According to ML-r2SCAN+U, Sm2MnO4(AsO4) (I-4m2) (at 300 K) has a lattice thermal conductivity of 9 W/(m K).
According to ML-r2SCAN+U, MnIn2F5 (No. 60) (at T = 300 K) has a lattice thermal conductivity of 1.0 W/(m K).